Approximate values from a learned model (not calculations)

| compound | symmetry | theory | phonon contribution to the Helmholtz free energy (T = 200 K) [meV per atom] |
|---|---|---|---|
| Na2Li2Cu2AsN | P1 | ML-r2SCAN meta-GGA | 26.0 |
| C6H18CaN2O7 | P1 | ML-r2SCAN meta-GGA | 201.0 |
| Ca3AsP | R3m | ML-r2SCAN+rVV10 | 9.3 |
| PdSO3 | C2/m | ML-r2SCAN+rVV10 | 68.2 |